Estimated by a model fitted to DFT

low quartz (SiO₂), antimony-fluorine pair (Sb_{Si}–Fᵢ) by estimated HSE06 hybrid DFT => binding energy (positive if they attract) (Sb_Si(-1) + F_i(-1) → Sb_Si–F_i(-2)) -0.18 eV